Estimated by a model fitted to DFT

NdZn (100) [Pm-3m]/Mg2V2O7 (001) [P-1] interface | ML-r2SCAN+rVV10 (remark: this method failed a lab check: work of separation) | ideal work of separation (W_sep) 1.68 J m⁻²
Pbam Ru5Si3(010) on I-42m Cu2HgGeS4(001) | ML-r2SCAN+rVV10 (remark: this method failed a lab check: work of separation) | ideal work of separation (W_sep) 1.58 J m⁻²
TiSe (10-10) [P63/mmc]/PtCoO2 (0001) [R-3m] interface | ML-r2SCAN+rVV10 | ideal work of separation (W_sep) 4.26 J m⁻²
Nb2C (201) [Pnma]/Hf5Ge3 (10-11) [P63/mcm] interface | ML-r2SCAN+rVV10 | ideal work of separation (W_sep) 4.11 J m⁻²